Approximate values from a learned model for possibly hypothetical materials (not calculations).

CaAu5In2 (I4/mmm) by ML-r2SCAN → Fermi-level density of states 0.300 per eV per atom